Neural-network predictions.

Compound; Functional; Electron Schottky barrier [eV]
CoAl(110)/YVO4(100) interface; ML-r²SCAN+rVV10 with HSE06 band edges; 0.39
Bi(0001)/MgAl2O4(001) interface; ML-r²SCAN+rVV10 with HSE06 band edges; 3.47
RuAl(110)/Ta2O5(110) interface; ML-r²SCAN+rVV10 with HSE06 band edges; 1.63
Os(0001)/LaScO3(100) interface; ML-r²SCAN+rVV10 with HSE06 band edges; 2.49
Au(001)/MgF2(101) interface; ML-r²SCAN+rVV10 with HSE06 band edges; 3.82
Au(001)/LiF(001) interface; ML-r²SCAN+rVV10 with HSE06 band edges; 6.55
Mg(0001) on LiTaO3(11−20) (lithium niobate structure); ML-r²SCAN+rVV10 with HSE06 band edges; 0.61
Pt(001) on WO3(−101) (monoclinic tungsten trioxide structure); ML-r²SCAN+rVV10 with HSE06 band edges; 0.11
Sb(0001)/LiF(110) interface; ML-r²SCAN+rVV10 with HSE06 band edges; 6.35
Pt3Sn(111)/MgF2(100) interface; ML-r²SCAN+rVV10 with HSE06 band edges; 3.07
AgMg(110)/MgF2(101) interface; ML-r²SCAN+rVV10 with HSE06 band edges; 2.31
Ir(001)/Ta2O5(111) interface; ML-r²SCAN+rVV10 with HSE06 band edges; 1.56